Surrogate-model predictions

## Pm$\bar{3}$m ScRh$_3$(100) deposited on Fm$\bar{3}$m Co(100)
ML-estimated r2SCAN+rVV10 results
separation work: 4.45 J/m²

## P6$_3$/mmc ZrNi$_3$(0001) deposited on R$\bar{3}$m B$_6$O(10$\bar{1}$1)
ML-estimated r2SCAN+rVV10 results
remark: this method failed a lab check: work of separation
separation work: 3.92 J/m²